Calculated results with some random noise added

## β-N₄Si₃, interstitial Li diffusion, +1 charge state
approximate hybrid DFT (HSE06) results
[0 0 1] migration barrier: 0.18 eV

## ordered Hf₀.₅Zr₀.₅O₂ [Pc], Al substitutional on Hf paired with a La substitutional on Hf, long-range-ordered alloy
approximate hybrid DFT (HSE06) results
binding energy of the complex ((Al(Hf)–La(Hf))[2-] from Al(Hf)[1-] + La(Hf)[1-], > 0 is attractive): 0.06 eV

## wurtzite AlN [P63mc], C on N's site next to a vacancy of N
approximate hybrid DFT (HSE06) results
trap level Et − Ev (1-/2-): 5.13 eV

## polar orthorhombic HfO₂, interstitial Pd diffusion, neutral
approximate hybrid DFT (HSE06) results
[0 0 1] migration barrier: 0.96 eV

## Si [Fd-3m], In migration by the vacancy mechanism, diamond-cubic, on Si's site, paired with a vacancy of Si, charge -1
approximate DFT (r2SCAN) results
remark: In r2SCAN, at the lowest form, the triplet lies only +0.02 eV from the closed shell before it relaxes, and it has a path only in the smaller cell
migration barrier in all three dimensions: 2.17 eV

## β-Ga₂O₃ [C2/m], S substitutional on O paired with a Zn substitutional on Ga
approximate hybrid DFT (HSE06) results
trap level Et − Ev (1+/1-): 2.31 eV

## 4H-CSi, As substitutional on Si paired with a C interstitial
approximate hybrid DFT (HSE06) results
binding energy of the complex ((As(Si)–Cᵢ)[1+] from As(Si)[1+] + Cᵢ[0], > 0 is attractive): 0.16 eV

## α-quartz O₂Si, interstitial Na diffusion, +1 charge state
approximate hybrid DFT (HSE06) results
[0 0 1] migration barrier: 0.14 eV

## zinc-blende GaP [F-43m], Mg on Ga's site next to a vacancy of P
approximate hybrid DFT (HSE06) results
remark: v_P can rearrange into a lower defect
binding energy of the complex ((Mg(Ga)–v(P))[2-] from Mg(Ga)[1-] + v(P)[1-], > 0 is attractive): 0.64 eV

## cubic AsGa, N substitutional on As paired with a Te substitutional on As
approximate hybrid DFT (HSE06) results
binding energy of the complex (neutral pair from neutral constituents, > 0 is attractive): 0.4 eV

## zinc-blende InP [F-43m], C on P's site next to C on P's site
approximate hybrid DFT (HSE06) results
remark: at or just beyond a band edge in HSE06
trap depth Ec − Et (4+/2+): 1.32 eV

## monoclinic O₂Zr [P2₁/c], Si substitutional on Zr paired with a Ta substitutional on Zr
approximate hybrid DFT (HSE06) results
remark: some electrons of Si_Zr–Ta_Zr(-2) may be the host's own
trap depth Ec − Et (1-/2-): 0.3 eV